Cu₂MnSSe₄SnSr in I222, #23 / ML-r2SCAN+rVV10 / formation energy with SOC: -0.84 eV atom⁻¹
Si2Ag4Sb3 in Fmmm / ML-r2SCAN / minimum unscreened ħω_p over polarizations: 3.26 eV
Ga(010)/Ti-terminated TiB₂(0001) interface / ML-r2SCAN+rVV10 / separation between the metal and substrate slabs: 2.10 Å
Se₆TlZr₂ in C2/m, #12 / ML-r2SCAN+rVV10 / total DOS at the Fermi energy calculated with SOC: 0.327 per eV per atom
Ni₂P₂Sr in P4/nmm, #129 / ML-r2SCAN / lowest volume plasmon energy Ep: 16.9 eV
CsRbSeTe in P3m1, #156, at 300 K / ML-r2SCAN / heat-capacity-weighted anharmonic linewidth-to-frequency ratio in percent: 6.19
LiAsH2S2 in C2/m / ML-r2SCAN+D4 / Young's modulus E: 20.7 GPa
Cl₇SeZr₃ in P3m1, #156 / ML-r2SCAN+rVV10 shifted to the HSE06 gap / coefficient of direct absorption for 589 nm light: 4.7 per μm
C₅H₃CuN₅O₂ in C2/c, #15 / ML-r2SCAN / Debye temperature θD: 323 K
B₃NS₉Si₃ in P6̄c2, #188 / ML-r2SCAN / Young's modulus E: 37.9 GPa
C4H12BrP in P63mc / ML-r2SCAN+rVV10 / in-plane (ab) electron effective mass: 0.68 mₑ
purple plague (AuAl₂) in Fm3̄m, #225 / ML-r2SCAN / ρλ: 10.1 ×10⁻¹⁶ Ω m²
CaFe₂P₄ in I4/mmm, #139 / ML-r2SCAN / minimum plasma frequency: 2.34 eV
AlSi₃Ta₂ in Amm2, #38 / ML-r2SCAN / universal anisotropy index (5G_V/GR + KV/KR − 6): 0.39
Al₉Ga₂Pd in P6̄, #174 / ML-r2SCAN / minimum unscreened ħω_p over polarizations: 6.59 eV
CFe₂IrY in P4/mmm, #123 / ML-r2SCAN / RMS Fermi velocity: 3.31 ×10⁵ m/s
PtTe(0001)/Ba₃P₄(110) / ML-r2SCAN+rVV10 / smallest cross-interface atomic separation: 2.89 Å
AsMg in Cmcm, #63 / ML-r2SCAN / g(EF): 0.220 per eV per atom
ordered Ge₀.₅Si₀.₅S₂ in I4̄, #82, F_S defect, in the growth that favours it most / ML-r2SCAN with HSE06 band edges (remark: further charges may be stable) / formation energy at the VBM for charge state +1: -0.40 eV
Co₄Ir₇Mn₄Pt in I4̄3m, #217 / ML-r2SCAN / maximum integrated spin magnetization within an atomic sphere: 3.54 μ_B
Ge14H10Li2O6 in P21/c, (10-2) surface, from the bulk band edges / ML-HSE06 / CBM depth below vacuum: 2.91 eV
Al₂NiSc in Cmcm, #63 / ML-r2SCAN / largest gap in the phonon spectrum: 11 cm-1
P42/mnm SnO2(101) on Pnma Tl2BeF4(100) / ML-r2SCAN+rVV10 / smallest cross-interface atomic separation: 2.09 Å
Tl3TaO4 in P63, at 300 K / ML-r2SCAN / phonon thermal conductivity: 0.58 W/m·K